# ML estimates for possibly hypothetical materials

cubic Zn₃Y₂Si₃O₁₂ (space group Ia3̄d, no. 230)
functional: ML-r2SCAN meta-GGA
vib. free energy (298 K): 54 meV per atom

rhombohedral K₃Lu₂Cl₉ (space group R3̄c, no. 167)
functional: ML-HSE06 hybrid DFT
index of refraction (n): 1.633

trigonal Li₆In₃GaPt₈Au₃ (space group P3m1, no. 156)
functional: ML-r2SCAN meta-GGA
average interband ε₂ between 800 and 2500 nm: 39.9

I4/mmm Gd2BiO2(001) on R-3m RbNdO2(0001)
functional: ML-r2SCAN+rVV10
shortest interatomic distance across the interface: 3.61 Å

hexagonal KAlGeO₄ (space group P6₃, no. 173)
functional: ML-r2SCAN shifted to the HSE06 gap
direct absorption edge (α = 10 μm⁻¹): 7.12 eV

monoclinic Ge₂Br₃Cl (space group C2/m, no. 12)
functional: ML-r2SCAN+rVV10
energy offset of the second conduction band from the first: 0.46 eV

hexagonal Ag₃Rh₃S₈ (space group P6₃/m, no. 176)
functional: ML-r2SCAN meta-GGA
C13: 74 GPa

amorphous Al68Ga27In5 oxide
functional: ML-r2SCAN+rVV10
remark: a learned potential made the glass
mean cationic coordination number ⟨CN⟩: 4.65

rhombohedral Rb₂MgNp₃Nb₁₂ (space group R3̄m, no. 166)
functional: ML-r2SCAN meta-GGA
energy of formation including the spin-orbit interaction: 0.16 eV per atom

TiAl(101) on PrH₂(111)
functional: ML-r2SCAN+rVV10
interfacial contact potential: 1.62 eV

monoclinic CeOCl₂ (space group P2₁/m, no. 11)
functional: ML-r2SCAN with spin–orbit coupling
spin-splitting parameter α of the valence band: 0.0000 eV Å

rhombohedral Ba₉Sc₂Al₃In₂Te₁₈ (space group R3̄m, no. 166)
functional: ML-r2SCAN meta-GGA
density of states at the Fermi level: 0.163 per eV per atom

LaNbPt6 (space group P4/mmm)
functional: ML-r2SCAN meta-GGA
bulk modulus under hydrostatic loading: 202 GPa

TaNbRe2 (space group Fm-3m)
functional: ML-r2SCAN meta-GGA
optical dielectric constant (imaginary part, 633 nm): 32.4

Ca5Mg3 (space group P4/mmm)
functional: ML-r2SCAN meta-GGA
interband ε2 at 3 eV: 3.92

cubic Na₄Ga₃Si₃O₁₂Cl (space group P4̄3n, no. 218)
functional: ML-r2SCAN meta-GGA
e⁻ polaron eff. mass: 0.86 m0